Surrogate-model predictions

formula & theory & remark & result \\
\hline
L12 CuAu$_3$ (111)/tetragonal TiAl$_3$ (112) & estimated r2SCAN+rVV10 & - & work of interfacial separation 3.1 J/m² \\
bcc Mo (110)/hexagonal Tc (10$\bar{1}$1) & estimated r2SCAN+rVV10 & - & work of interfacial separation 5.6 J/m² \\
perovskite YScO$_3$ (110)/rhombohedral GaF$_3$ (01$\bar{1}$2) & estimated r2SCAN+rVV10 & - & work of interfacial separation 1.8 J/m² \\
monoclinic BiVO$_4$ (110)/hexagonal GaN (10$\bar{1}$0) & estimated r2SCAN+rVV10 & - & work of interfacial separation 1 J/m² \\
bcc Na (111)/cubic TiN (100) & estimated r2SCAN+rVV10 & - & work of interfacial separation 0.5 J/m² \\
Im-3m Nb(100) on R-3m SrCN2(01-12) & estimated r2SCAN+rVV10 & this method failed a lab check: work of separation & work of interfacial separation 1.2 J/m² \\
Fm-3m Al(111) on C2/m NbSb2(20-1) & estimated r2SCAN+rVV10 & - & work of interfacial separation 1.4 J/m² \\
P-4m2 AlInAs2(100) [zincblende (110)] on Ama2 Sr2GeSe4(100) & estimated r2SCAN+rVV10 & - & work of interfacial separation 0.6 J/m² \\
P42/mnm TaO2(100) on Fm-3m PbS(111) & estimated r2SCAN+rVV10 & this method failed a lab check: work of separation & work of interfacial separation 0.4 J/m² \\
Fm-3m Au(100) on Fdd2 PtF4(100) & estimated r2SCAN+rVV10 & this method failed a lab check: work of separation & work of interfacial separation 1 J/m² \\
Tl (0001) bonded to zircon-structured ZrSiO$_4$ (101) & estimated r2SCAN+rVV10 & this method failed a lab check: a work of adhesion's change between two substrates & work of separation (WoS) 0.8 J/m² \\
cubic YbHg (110)/tetragonal TiAl$_3$ (101) & estimated r2SCAN+rVV10 & - & work of interfacial separation 2.3 J/m² \\